Task: estimate the ML-r2SCAN+rVV10 result for AsSe₂Zr₂ in No. 166.
Answer: shear modulus 29.2 GPa

Q: What does ML-r2SCAN with HSE06 band edges give for Ga vacancy in AlIn3Ga2Ag6Te12 in P-1 (remark: further charges may be stable)?
A: The transition level above valence band (+1/0) is 0.16 eV.

Q: What does ML-RPBE give for the (101̄1) Al₃Ce₂Ru surface in No. 166?
A: The adsorption energy of N by RPBE is -1.37 eV.

Q: What does ML-r2SCAN+rVV10 with HSE06 band edges give for P63mc CdS(11-20) on Fm-3m RbBr(100)?
A: The valence offset (film less substrate) is 1.04 eV.

Task: estimate the ML-r2SCAN+rVV10 result for ordered SnTe₀.₈₇₅Se₀.₁₂₅ in No. 160.
Answer: shear modulus 23.5 GPa

Task: estimate the ML model of a dielectric-dependent hybrid + spin-orbit coupling result for the LaScO₃/SrTiₓGe₁₋ₓO₃ (x = 0.75) heterojunction, coherently strained to (001)-oriented SrTiO₃ (remark: this method failed a lab check).
Answer: electron barrier from the first layer into the second -2.54 eV

Q: What does ML-HSE06 give for AgBaGdS₂Se in No. 63?
A: The predicted band gap is 2.41 eV.

Q: What does ML-r2SCAN give for the (112̄0) HgO₁₄Sr₃Ta₄ surface in No. 166?
A: The ionization potential is 5.03 eV.

Q: What does an ML model of a learned potential give for non-crystalline Si₃₁.₅Ta₄.₃O₄₄.₉N₁₉.₃?
A: The density is 3.25 g/cm³.

Task: estimate the ML-r2SCAN result for the (110) Al₂Ca₃P₄ surface in No. 15.
Answer: ionization potential 4.22 eV

Task: estimate the ML-r2SCAN+rVV10 result for the Pd(111)/NbB(010) (CrB structure) interface (remark: this method failed a lab check).
Answer: work of separation 4.88 J/m²

Task: estimate the ML-r2SCAN result for Al₆Co in No. 63.
Answer: energy of formation -0.14 eV per atom

Task: estimate the ML-r2SCAN result for HMn₂O₅P in No. 62.
Answer: bulk modulus 91 GPa

Q: What does ML-r2SCAN+rVV10 give for BaK₂SnTe₄ in No. 12?
A: The predicted band gap is 1.09 eV.

Q: What does ML-r2SCAN give for H₂LiO₄Ta in No. 33 (300 K)?
A: The isotopically pure lattice thermal conductivity is 3.15 W/(m K).

Task: estimate the ML-HSE06 result for HgSe in P3221.
Answer: electronic permittivity 9.2

Task: estimate the ML-r2SCAN+rVV10 result for the (010) C₁₀H₁₂MnS₂O₆ surface in No. 15 (from the bulk band edges).
Answer: ionization potential 4.93 eV

Q: What does ML-r2SCAN give for the (10-12) surface of CoCuAs2 in P-3m1?
A: The surface energy is 0.90 J/m².

Q: What does ML-HSE06 + spin-orbit coupling give for the InₓAl₁₋ₓAs (x = 0.5625)/InₓGa₁₋ₓAs (x = 0.5) heterojunction, coherently strained to (001)-oriented GaAs (remark: this method failed a lab check)?
A: The electron barrier from the first layer into the second is -0.39 eV.

Q: What does ML-r2SCAN+rVV10 give for the cubic TiN(100)/tetragonal LaCuOSe(101) interface (remark: this method failed a lab check)?
A: The work of separation is 1.04 J/m².

Task: estimate the ML-r2SCAN+rVV10 with HSE06 band edges result for R3m KBrO3(11-20) on Fm-3m MgO(100).
Answer: valence offset (film less substrate) -1.48 eV

Task: estimate the ML-HSE06 result for non-crystalline germanium-silicon-selenium-sulfur (30 at.% Ge, 10 at.% Si, 39 at.% Se and 21 at.% S) (remark: a learned potential made the glass).
Answer: predicted gap without tail states 2.37 eV

Task: estimate the ML-r2SCAN result for a RhSn₂ contact to Si(111), with Ge segregated at the interface.
Answer: interface energy 0.52 J/m²

Task: estimate the ML-r2SCAN result for HoNaO₆Pb₂ in No. 62.
Answer: energy of formation -1.85 eV per atom